{"compound": "non-crystalline (ZnO)₀.₅₇₇(SnO₂)₀.₃₉₂(Ga₂O₃)₀.₀₂₁(In₂O₃)₀.₀₁", "method": "ML-r2SCAN meta-GGA", "remark": "a learned potential made the glass", "static dielectric constant": 14.4}
{"compound": "non-crystalline (TiO₂)₀.₅₁(SiO₂)₀.₃₉(MgO)₀.₁", "method": "ML-r2SCAN meta-GGA", "remark": "a learned potential made the glass", "static dielectric constant": 11.9}
{"compound": "non-crystalline Si₀.₅₂Al₀.₄₁Zr₀.₀₇O₁.₀₅N₀.₅", "method": "ML-r2SCAN meta-GGA", "remark": "a learned potential made the glass", "static dielectric constant": 8.2}
{"compound": "non-crystalline In₂O₃–Ga₂O₃–ZnO (51.9 mol% In₂O₃, 36.8 mol% Ga₂O₃, 11.3 mol% ZnO)", "method": "ML-r2SCAN meta-GGA", "remark": "a learned potential made the glass", "static dielectric constant": 14.4}